However they are worded, all statements below give machine-learned estimates of the named method's results, not calculations or measurements. Some random noise has been added.

The value we adopt for the ML-estimated r2SCAN best-site segregation energy (interface minus semiconductor interior) of substitutional Be on the Si site sitting between the CoSi film and the SiGe(110) surface (remark: an idealized interface) is -1.08 eV.
We consider an interface between La5Si3 and Si(001) containing one Zr atom in an interstitial position (remark: an idealized interface), for which the ML-estimated r2SCAN bulk-to-interface transfer energy (dopant energy at the best interface site minus that in the semiconductor) is -1.5 eV.
The table lists the ML-estimated r2SCAN segregation energy for P on the Si sublattice at the Si(110) face beneath a layer of Sc2Pt (remark: an idealized interface) as about -0.8 eV.
ML-estimated r2SCAN puts the interface segregation energy (lowest-energy interface site minus semiconductor bulk site) for W at an interstitial site at an interface site in the Ti/Si(001) stack (remark: an idealized interface) at -3.55 eV.
Question: For Zn substituting for Si at the SiGe(110) face beneath a layer of TaB (relaxed from COD 2310099) (remark: an idealized interface), what is the energy of segregation (dopant at the optimal interface site minus dopant in the semiconductor) in ML-estimated r2SCAN? Answer: about -1.2 eV.
Question: For a single N interstitial placed at the Ag-on-SiGe(001) interface (remark: an idealized interface), what is the interfacial dopant segregation energy in ML-estimated r2SCAN? Answer: about -1.3 eV.
